Surrogate-model predictions

When R-3c Zr3O(10-11) on Pmc21 ScAlN2(010) [wurtzite (10-10)] is calculated with ML-r2SCAN+rVV10 (remark: this method failed a lab check: work of separation), the work of separation is 2.2 J/m².
When R-3m Ba2PCl(10-14) on I4/mmm Ba3In2O6(001) is calculated with ML-r2SCAN+rVV10, the work of separation is 0.7 J/m².
When Ga(010)/Ti-terminated Ti3SiC2(0001) is calculated with ML-r2SCAN+rVV10 (remark: this method has passed no lab check, and failed one on pairs that react), the work of separation is 3.7 J/m².
We ran ML-r2SCAN+rVV10 on R-3m PtCoO2(01-12) on Fm-3m NiSi2(111) and found that its work of separation is 2.2 J/m².
When Fd-3m MgAl2O4(100) on F-43m LiAlSi(100) is calculated with ML-r2SCAN+rVV10, the work of separation is 2.6 J/m².
When Ce(001)/VN(110) is calculated with ML-r2SCAN+rVV10 (remark: this method has passed no lab check, and failed one on pairs that react), the work of separation is 3.7 J/m².
We ran ML-r2SCAN+rVV10 on P63/mmc Pt2Si3(0001) on Pnma PdGe(111) and found that its work of separation is 2.4 J/m².
We ran ML-r2SCAN+rVV10 on R-3m CaCN2(01-12) on I41/amd HfSiO4(101) and found that its work of separation is 1.6 J/m².
When P213 CoSi(110) on P-4m2 CdZnTe2(001) [zincblende (100)] is calculated with ML-r2SCAN+rVV10 (remark: this method failed a lab check: work of separation), the work of separation is 0.7 J/m².
We ran ML-r2SCAN+rVV10 on I-42d ZnSnAs2(100) on F-43m VFeSb(100) and found that its work of separation is 2.5 J/m².
When Pm-3n Mo3Si(110) on Pm-3n V3Sb(110) is calculated with ML-r2SCAN+rVV10, the work of separation is 6.8 J/m².
We ran ML-r2SCAN+rVV10 on Pm-3m TbHg(111) on I4/mmm TiAl3(001) and found that its work of separation is 2.6 J/m².
We ran ML-r2SCAN+rVV10 on Cmcm VB(010) on Fm-3m PbS(110) (remark: this method failed a lab check: work of separation) and found that its work of separation is 2.2 J/m².
When P63/mmc Cr2AlC(0001) on C2/m Ca3V2O8(100) is calculated with ML-r2SCAN+rVV10 (remark: this method failed a lab check: work of separation), the work of separation is 1.4 J/m².
When RuAl(110) on Ti2N(111) (anti-rutile structure) is calculated with ML-r2SCAN+rVV10 (remark: this method has passed no lab check, and failed one on pairs that react), the work of separation is 3.7 J/m².
When P63/mmc Ti(0001) on I4/m Ti4O5(101) is calculated with ML-r2SCAN+rVV10, the work of separation is 4 J/m².
When Cmcm Hf3AlN(021) on I41/amd Sn(101) is calculated with ML-r2SCAN+rVV10, the work of separation is 2.6 J/m².
When Pm-3m NbO(100) on Amm2 BaTiO3(100) is calculated with ML-r2SCAN+rVV10 (remark: this method failed a lab check: work of separation), the work of separation is 3.9 J/m².
We ran ML-r2SCAN+rVV10 on Pm-3m Ti3AlC(100) on Fm-3m Yb(110) and found that its work of separation is 1.7 J/m².
We ran ML-r2SCAN+rVV10 on P-4m2 InGaP2(112) [zincblende (110)] on Pm-3m CsPbBr3(110) and found that its work of separation is 0.5 J/m².
We ran ML-r2SCAN+rVV10 on Fm-3m Ca(100) on Fm-3m YSe(100) and found that its work of separation is 1 J/m².
We ran ML-r2SCAN+rVV10 on Pm-3n Nb3Au(100) on Pm-3n W(100) and found that its work of separation is 6.5 J/m².
We ran ML-r2SCAN+rVV10 on R-3m MoB2(10-14) on Pnma CaH2(011) (remark: this method failed a lab check: work of separation) and found that its work of separation is 1.7 J/m².
We ran ML-r2SCAN+rVV10 on Fm-3m BaS(100) on P4/nmm BiOCl(001) and found that its work of separation is 0.3 J/m².
When Cmcm NiB(111) on Pm-3m CoAl(111) is calculated with ML-r2SCAN+rVV10, the work of separation is 4.2 J/m².
We ran ML-r2SCAN+rVV10 on Ce(111) on Mo2B(101) (CuAl2 structure) (remark: this method has passed no lab check, and failed one on pairs that react) and found that its work of separation is 3.7 J/m².
When P-3m1 HfTe2(0001) on Pm-3m BaMoO3(100) is calculated with ML-r2SCAN+rVV10, the work of separation is 0.9 J/m².
We ran ML-r2SCAN+rVV10 on Pnma NiSi(001) on P-6m2 LiPd(10-10) and found that its work of separation is 3.4 J/m².
When Pm-3m CoGa(110) on P63/mmc Ti(10-10) is calculated with ML-r2SCAN+rVV10, the work of separation is 4.3 J/m².
When P63/mmc Re(10-10) on P63/mmc Hf3Al3C5(0001) is calculated with ML-r2SCAN+rVV10, the work of separation is 4.2 J/m².
When Pnma NdScO3(001) on I-42d ZnSnP2(110) is calculated with ML-r2SCAN+rVV10, the work of separation is 1.3 J/m².
When P42/nmc HfO2(001) on Pca21 ZrO2(110) is calculated with ML-r2SCAN+rVV10, the work of separation is 2.3 J/m².